# Approximate values from a learned model (not calculations)

Calculations on an AlMo gate electrode on a-Al<sub>2</sub>O<sub>3</sub> with ML-r2SCAN (remark: a learned potential made the glass; this method failed a lab check) yield a gate electrode EWF of 3.8 eV. With ML-r2SCAN, we obtain for an AuMo gate electrode on a-SiO<sub>2</sub> (remark: a learned potential made the glass; this method failed a lab check) a gate electrode EWF of 4.4 eV. With ML-r2SCAN, we obtain for a crystalline Ta<sub>3</sub>Pb gate electrode on a-ZrO<sub>2</sub>, with 2 interfacial O atoms per nm² (remark: a learned potential made the glass; this method failed a lab check) a gate electrode EWF of 3.8 eV. With ML-r2SCAN, we obtain for a largely disordered CaW gate electrode on a-HfO<sub>2</sub>, with 4.5 interfacial O atoms per nm² (remark: a learned potential made the glass; this method failed a lab check) a gate electrode EWF of 3.4 eV. With ML-r2SCAN, we obtain for a ReAl gate electrode on a-Al<sub>2</sub>O<sub>3</sub> (remark: a learned potential made the glass; this method failed a lab check) a gate electrode EWF of 3.8 eV. With ML-r2SCAN, we obtain for a Hf<sub>3</sub>Ni gate electrode on a-Al<sub>2</sub>O<sub>3</sub> (remark: a learned potential made the glass; this method failed a lab check) a gate electrode EWF of 3.7 eV. Calculations on an AuBi gate electrode on a-HfO<sub>2</sub>, with 4.5 interfacial O atoms per nm² with ML-r2SCAN (remark: a learned potential made the glass; this method failed a lab check) yield a gate electrode EWF of 5.1 eV. Calculations on an Au<sub>3</sub>Lu gate electrode on a-HfO<sub>2</sub> with ML-r2SCAN (remark: a learned potential made the glass; this method failed a lab check) yield a gate electrode EWF of 3.9 eV. With ML-r2SCAN, we obtain for a trititanium aluminide gate electrode on a-HfO<sub>2</sub> (remark: a learned potential made the glass; this method failed a lab check) a gate electrode EWF of 3.6 eV. Calculations on a crystalline BaZrN<sub>2</sub> gate electrode on a-Al<sub>2</sub>O<sub>3</sub>, with 2 interfacial O atoms per nm² with ML-r2SCAN (remark: a learned potential made the glass; this method failed a lab check) yield a gate electrode EWF of 3.7 eV. Calculations on a Mo<sub>3</sub>Bi gate electrode on a-HfO<sub>2</sub> with ML-r2SCAN (remark: a learned potential made the glass; this method failed a lab check) yield a gate electrode EWF of 4.1 eV. With ML-r2SCAN, we obtain for largely disordered Ca3Mo on amorphous HfSiO4 (remark: a learned potential made the glass; this method failed a lab check) a gate electrode EWF of 3.6 eV. With ML-r2SCAN, we obtain for a V<sub>3</sub>Cr gate electrode on a-SiO<sub>2</sub> (remark: a learned potential made the glass; this method failed a lab check) a gate electrode EWF of 3.9 eV. With ML-r2SCAN, we obtain for a BiZr gate electrode on a-HfSiO<sub>4</sub> (remark: a learned potential made the glass; this method failed a lab check) a gate electrode EWF of 4.2 eV. Calculations on a largely disordered Y<sub>3</sub>Rh gate electrode on a-SiO<sub>2</sub> with ML-r2SCAN (remark: a learned potential made the glass; this method failed a lab check) yield a gate electrode EWF of 3.1 eV. Calculations on an AuLu gate electrode on a-ZrO<sub>2</sub> with ML-r2SCAN (remark: a learned potential made the glass; this method failed a lab check) yield a gate electrode EWF of 3.6 eV. Calculations on crystalline HfTiN2 on amorphous ZrO2 with ML-r2SCAN (remark: a learned potential made the glass; this method failed a lab check) yield a gate electrode EWF of 3.5 eV. With ML-r2SCAN, we obtain for a crystalline NbRh gate electrode on a-HfO<sub>2</sub>, with 4.5 interfacial O atoms per nm² (remark: a learned potential made the glass; this method failed a lab check) a gate electrode EWF of 4.4 eV. With ML-r2SCAN, we obtain for a crystalline Nb<sub>3</sub>Cr gate electrode on a-HfO<sub>2</sub> (remark: a learned potential made the glass; this method failed a lab check) a gate electrode EWF of 3.8 eV. With ML-r2SCAN, we obtain for a crystalline Cr<sub>3</sub>Ir gate electrode on a-ZrO<sub>2</sub> (remark: a learned potential made the glass; this method failed a lab check) a gate electrode EWF of 4.2 eV. Calculations on a CaPb gate electrode on a-Al<sub>2</sub>O<sub>3</sub> with ML-r2SCAN (remark: a learned potential made the glass; this method failed a lab check) yield a gate electrode EWF of 3.4 eV. With ML-r2SCAN, we obtain for a crystalline Zr<sub>3</sub>HfC<sub>4</sub> gate electrode on a-Al<sub>2</sub>O<sub>3</sub> (remark: a learned potential made the glass; this method failed a lab check) a gate electrode EWF of 4.5 eV. Calculations on Bi3Cu on amorphous HfO2 with 4.5 O/nm² between them with ML-r2SCAN (remark: a learned potential made the glass; this method failed a lab check) yield a gate electrode EWF of 5.0 eV. Calculations on a scandium gate electrode on a-ZrO<sub>2</sub>, with 4.5 interfacial O atoms per nm² with ML-r2SCAN (remark: a learned potential made the glass; this method failed a lab check) yield a gate electrode EWF of 3.5 eV.